Estimated by a model fitted to DFT

Q: What does ML-hybrid DFT (HSE06) give for chlorine at an interstitial site next to carbon at an interstitial site (Cl<sub>i</sub>–C<sub>i</sub>) in c-Si?
A: The binding energy (positive if they attract) (between neutral defects) is 2.21 eV.

Task: estimate the ML-predicted hybrid DFT (HSE06) result for substitutional titanium on the hafnium site next to substitutional bromine on the oxygen site (Ti<sub>Hf</sub>–Br<sub>O</sub>) in monoclinic HfO<sub>2</sub> (P2<sub>1</sub>/c, No. 14).
Answer: binding energy (positive if they attract) (Br_O(-1) + Ti_Hf(-1) → Br_O–Ti_Hf(-2)) 0.89 eV

Q: What does estimated hybrid DFT (HSE06) give for an oxygen-site vacancy next to substitutional sodium on the germanium site (V<sub>O</sub>–Na<sub>Ge</sub>) in rutile GeO<sub>2</sub> (P4<sub>2</sub>/mnm, No. 136)?
A: The binding energy (positive if they attract) (Na_Ge(0) + v_O(+2) → Na_Ge–v_O(+2)) is 1.57 eV.

Task: estimate the estimated hybrid DFT (HSE06) result for an oxygen self-interstitial next to substitutional yttrium on the gallium site (O<sub>i</sub>–Y<sub>Ga</sub>) in monoclinic Ga<sub>2</sub>O<sub>3</sub>.
Answer: binding energy (positive if they attract) (Y_Ga(0) + O_i(0) → Y_Ga–O_i(0)) 0.42 eV

Task: estimate the ML-hybrid DFT (HSE06) result for Y on Si's site next to Y on Si's site in α-quartz SiO2 (P3221).
Answer: binding energy (positive if they attract) (Y_Si(-1) + Y_Si(0) → Y_Si–Y_Si(-1)) 0.89 eV

Q: What does ML-estimated hybrid DFT (HSE06) give for a nitrogen-site vacancy next to substitutional arsenic on the nitrogen site (V<sub>N</sub>–As<sub>N</sub>) in β-Si<sub>3</sub>N<sub>4</sub>?
A: The binding energy (positive if they attract) (As_N(0) + v_N(0) → As_N–v_N(0)) is 1.21 eV.

Q: What does surrogate hybrid DFT (HSE06) give for substitutional tungsten on the indium site next to substitutional carbon on the indium site (W<sub>In</sub>–C<sub>In</sub>) in zinc blende InP (F-43m, No. 216)?
A: The binding energy (positive if they attract) (C_In(+1) + W_In(0) → C_In–W_In(+1)) is 0.59 eV.

Task: estimate the estimated hybrid DFT (HSE06) result for S on C's site next to interstitial Na in 4H-SiC (P63mc).
Answer: binding energy (positive if they attract) (Fermi level at the valence band's top) -0.91 eV

Task: estimate the ML-predicted hybrid DFT (HSE06) result for Si on Al's site next to interstitial N in α-Al2O3 (R-3c).
Answer: binding energy (positive if they attract) (between neutral defects) 4.85 eV

Task: estimate the estimated hybrid DFT (HSE06) result for a zinc-on-gallium antisite defect next to an oxygen-on-zinc antisite defect (Zn<sub>Ga</sub>–O<sub>Zn</sub>) in ZnGaInO<sub>4</sub> (P2/m, No. 10) (long-range-ordered alloy).
Answer: binding energy (positive if they attract) (O_Zn(+2) + Zn_Ga(-1) → O_Zn–Zn_Ga(+1)) 1 eV

Q: What does surrogate hybrid DFT (HSE06) give for a germanium self-interstitial next to a substitutional aluminum impurity (Ge<sub>i</sub>–Al<sub>Ge</sub>) in diamond-cubic Ge (Fd-3m, No. 227)?
A: The binding energy (positive if they attract) (Al_Ge(-1) + Ge_i(+2) → Al_Ge–Ge_i(+1)) is 1.28 eV.

Q: What does surrogate hybrid DFT (HSE06) give for chlorine at an interstitial site next to substitutional iron on the gallium site (Cl<sub>i</sub>–Fe<sub>Ga</sub>) in wurtzite GaN?
A: The binding energy (positive if they attract) (Fe_Ga(0) + Cl_i(+1) → Fe_Ga–Cl_i(+1)) is 0.38 eV.

Task: estimate the surrogate hybrid DFT (HSE06) result for substitutional germanium on the gallium site next to an arsenic-on-gallium antisite defect (Ge<sub>Ga</sub>–As<sub>Ga</sub>) in zinc blende GaAs.
Answer: binding energy (positive if they attract) (As_Ga(+1) + Ge_Ga(+1) → As_Ga–Ge_Ga(+2)) -0.25 eV

Q: What does ML-hybrid DFT (HSE06) give for iron at an interstitial site next to substitutional carbon on the zinc site (Fe<sub>i</sub>–C<sub>Zn</sub>) in wurtzite ZnO?
A: The binding energy (positive if they attract) (Fermi level at the conduction band's bottom) is 1.98 eV.

Task: estimate the ML-hybrid DFT (HSE06) result for substitutional rhenium on the aluminum site next to substitutional arsenic on the nitrogen site (Re<sub>Al</sub>–As<sub>N</sub>) in 2H-AlN.
Answer: binding energy (positive if they attract) (As_N(+1) + Re_Al(+2) → As_N–Re_Al(+3)) 0.23 eV

Task: estimate the ML-estimated hybrid DFT (HSE06) result for substitutional calcium on the molybdenum site next to substitutional arsenic on the molybdenum site (Ca<sub>Mo</sub>–As<sub>Mo</sub>) in 2H-MoS<sub>2</sub>.
Answer: binding energy (positive if they attract) (Fermi level at the conduction band's bottom) -0.44 eV

Q: What does ML-hybrid DFT (HSE06) give for hydrogen at an interstitial site next to substitutional zinc on the silicon site (H<sub>i</sub>–Zn<sub>Si</sub>) in zircon-type HfSiO<sub>4</sub>?
A: The binding energy (positive if they attract) (Zn_Si(+1) + H_i(+1) → Zn_Si–H_i(+2)) is 0.3 eV.

Task: estimate the ML-estimated hybrid DFT (HSE06) result for substitutional yttrium on the tin site next to substitutional tellurium on the oxygen site (Y<sub>Sn</sub>–Te<sub>O</sub>) in romarchite (SnO).
Answer: binding energy (positive if they attract) (between neutral defects) 0.13 eV